MgF2(101)–Na(110) interface by ML-r²SCAN+rVV10 (remark: this method failed a lab check) => interface separation energy 0.39 J/m²
Ta3N5(001) (Cmcm)/CuAlO2(01-12) (R-3m) heterostructure by ML-r²SCAN+rVV10 with HSE06 band edges => valence band offset (Ta3N5 relative to CuAlO2) 0.03 eV
orthorhombic AlTaO4 (C2221, No. 20) by ML-r2SCAN meta-GGA => bulk modulus B0 124 GPa
triclinic SrC2SF14 (P1, No. 1) by ML-r²SCAN+rVV10 => shear modulus G 5.5 GPa
(20-21)-oriented hexagonal Ca6RuSb2 surface (P-62m, No. 189) by ML-r²SCAN+rVV10 => E_vac − EF 2.83 eV
orthorhombic CsMg2BSb2N2Cl8 (Pbca, No. 61) by ML-r2SCAN meta-GGA => CBM effective mass 2.12 m_0
TiSi(210) (Pnma)/GeO2(110) (P42/mnm) by ML-r²SCAN+rVV10 with HSE06 band edges (remark: this method failed a lab check) => n-type SBH 0.35 eV
monoclinic Hg4GeS6 (Cc, No. 9), temp. 300 K by ML-r²SCAN+rVV10 => κL (isotopically pure) 0.35 W/mK
rhombohedral Ga2Au2C3 (R-3m, No. 166) by ML-HSE06 hybrid DFT => predicted band-gap energy 0.00 eV
(105)-oriented orthorhombic Ba3Ni6As2P4 surface (Immm, No. 71) by ML-r2SCAN meta-GGA => energy of adsorption of CO (r²SCAN meta-GGA) -1.28 eV
(110)-oriented monoclinic Hf2Se3 surface (C2/m, No. 12) by ML-r2SCAN meta-GGA => E_vac − EF 4.08 eV
trigonal Rb8MnCd7H16 (P-31m, No. 162) by ML-r²SCAN+rVV10 => E_f -0.13 eV atom⁻¹
ZnInGaO4 (Cmcm), Ti on In's site by ML-HSE06 hybrid DFT (remark: further charges may be stable) => acceptor ionization energy (-/0) 3.50 eV
tetragonal ZnF2 (P42/mnm, No. 136), Sr_Zn defect by ML-r²SCAN with HSE06 band edges (remark: further charges may be stable) => donor level (0/+) above Ev 0.89 eV
orthorhombic La3InO6 (Cmc21, No. 36) by ML-r²SCANh => clamped-ion dielectric permittivity ε(∞) 4.00
Nb-doped Ir at 500 K by ML-r2SCAN meta-GGA => segregation free energy at grain boundaries (ΔF_seg) -0.35 eV
monoclinic ZnGaSnAs3 (P21, No. 4) by ML-r2SCAN meta-GGA (remark: without LO-TO splitting) => highest Γ-point phonon frequency 254 cm-1
SnO(001)–Os(0001) interface by ML-r²SCAN+rVV10 with HSE06 band edges => n-type SBH -0.11 eV
KI(110) (Fm-3m)/BiCuS2(001) (Pnma) heterostructure by ML-r²SCAN+rVV10 with HSE06 band edges => valence band offset (KI relative to BiCuS2) -0.77 eV
F-43m AlAs(111)B on Fm-3m Rb2IrI6(111) by ML-r²SCAN+rVV10 with HSE06 band edges => valence band offset (AlAs relative to Rb2IrI6) 0.18 eV
Zr-doped Al at 750 K by ML-r2SCAN meta-GGA => segregation free energy at grain boundaries (ΔF_seg) -0.43 eV
P-3m1 MgBr2(0001) on P63/mmc Nb2AlC(0001) by ML-r²SCAN+rVV10 (remark: this method failed a lab check) => work of separation per unit area 0.63 J/m²
HfSiO4(101)–Al3Sc(111) interface by ML-r²SCAN+rVV10 with HSE06 band edges => n-type SBH 2.88 eV
W2B(101) (I4/mcm)/Sc2Si2O7(110) (C2/m) by ML-r²SCAN+rVV10 with HSE06 band edges (remark: this method failed a lab check) => n-type SBH 1.70 eV